# ML estimates for materials that may not exist (not calculations)

ML GeSe in contact with TiTe<sub>2</sub> by ML-r2SCAN+rVV10 with HSE06 band edges (remark: this method failed a lab check) → Schottky barrier Φ<sub>n</sub> 1.6 eV
ML ZrSe<sub>2</sub> in contact with Rh(111) by ML-r2SCAN+rVV10 with HSE06 band edges (remark: this method failed a lab check) → Schottky barrier Φ<sub>n</sub> 0.4 eV
ML WS<sub>2</sub> in contact with Ag(111) by ML-r2SCAN+rVV10 with HSE06 band edges (remark: this method failed a lab check) → Schottky barrier Φ<sub>n</sub> 0.4 eV
ML SnSe<sub>2</sub> in contact with ZrSiS by ML-r2SCAN+rVV10 with HSE06 band edges (remark: this method failed a lab check) → Schottky barrier Φ<sub>n</sub> 0.2 eV
ML SnS in contact with NiSi<sub>2</sub>(110) by ML-r2SCAN+rVV10 with HSE06 band edges (remark: this method failed a lab check) → Schottky barrier Φ<sub>n</sub> 1.1 eV
ML PdSe<sub>2</sub> in contact with RuAl(110) by ML-r2SCAN+rVV10 with HSE06 band edges (remark: this method failed a lab check) → Schottky barrier Φ<sub>n</sub> 1.0 eV
monolayer h-BN on Ni(100) by ML-r2SCAN+rVV10 with HSE06 band edges (remark: this method failed a lab check) → Schottky barrier Φ<sub>n</sub> 2.2 eV
ML h-BN in contact with Fe(100) by ML-r2SCAN+rVV10 with HSE06 band edges (remark: this method failed a lab check) → Schottky barrier Φ<sub>n</sub> 1.8 eV